Machine-learning estimates, not calculations

formula  theory  remark  work of separation W_sep [J m⁻²]
Rh₂P(111) [Fm3̄m] with an Al(100) [Fm3̄m] overlayer  surrogate r2SCAN+rVV10  -  3.11
Sb₂Te₃(0001) [R3̄m] with a ZrS₂(0001) [P3̄m1] overlayer  surrogate r2SCAN+rVV10  -  0.26
Pm-3m LaPb3(110) on Fm-3m LiI(110)  surrogate r2SCAN+rVV10  this method failed a lab check: work of separation  0.45
CdP₂(100) [Pna2₁] with a ScGe₂(010) [Cmcm] overlayer  surrogate r2SCAN+rVV10  this method failed a lab check: work of separation  1.43
PtGeSe(010) [Pca2₁] with a SiC(100) [F4̄3m] overlayer  surrogate r2SCAN+rVV10  -  2.77
Mo₃Si(110) [Pm3̄n] with a BaMoO₃(100) [Pm3̄m] overlayer  surrogate r2SCAN+rVV10  -  3.51
Pnma Ni2Si(001) on Cmcm YGe(010)  surrogate r2SCAN+rVV10  -  2.95
RbN₃(001) [I4/mcm] with a Ti₆O(0001) [P3̄1c] overlayer  surrogate r2SCAN+rVV10  this method failed a lab check: work of separation  2.54
Fm-3m ErSb(100) on Cmmm Ta5B6(010)  surrogate r2SCAN+rVV10  -  2.24
VB₂(101̄2) [P6/mmm] with a Tc(0001) [P6₃/mmc] overlayer  surrogate r2SCAN+rVV10  -  4.68
P21/m HfTe3(001) on P63/mmc Tm(10-11)  surrogate r2SCAN+rVV10  -  2.3
I4/mcm CuAl2(110) on P4/mmm FePt(001)  surrogate r2SCAN+rVV10  -  4.72
Nb(110) [Im3̄m] with a Zr₃O(0001) [R3̄c] overlayer  surrogate r2SCAN+rVV10  -  4.31
Rb₂Se₃(110) [Cmc2₁] with an Au(111) [Fm3̄m] overlayer  surrogate r2SCAN+rVV10  this method failed a lab check: work of separation  0.65
Bi₃Se₄(0001) [R3̄m] with a Hf₅Te₄(110) [I4/m] overlayer  surrogate r2SCAN+rVV10  -  0.84
Sb₂S₃(100) [Pnma] with a LaGaO₃(100) [Pnma] overlayer  surrogate r2SCAN+rVV10  -  0.45